Estimates for ideal, clean interfaces

| Formula | Method | Remark | Work of separation W_sep [J/m^2] |
|---|---|---|---|
| BaSiF6 (11-20) with a HfH2 (101) overlayer | estimated r²SCAN+rVV10 | this method failed a lab check: work of separation | 0.45 |
| SiB3 (010) with a Ni3Ge (110) overlayer | estimated r²SCAN+rVV10 | this method failed a lab check: work of separation | 4.15 |
| LaSb (100) with a Zr3AlN (010) overlayer | estimated r²SCAN+rVV10 | - | 2.08 |
| I4/mcm Ba3SiO5(001) on R-3m NaRhO2(10-14) | estimated r²SCAN+rVV10 | - | 0.75 |